# Machine-learning estimates for possibly hypothetical materials

At the ML-r2SCAN+D3 level, Ge12Si3Sb22Te54S9 glass (at.%) (remark: a learned potential made the glass) shows an E_form of -0.02 eV/atom.
At the ML-r2SCAN level, SrAl2Cd2Ga2 (space group Amm2, no. 38) shows an E_form of -0.21 eV/atom.